## rhombohedral BiFeO3 (11-20)/6H SiC (10-10)
ML-r2SCAN+rVV10 results
remark: this method failed a lab check
work of separation (WoS): 3.55 J/m2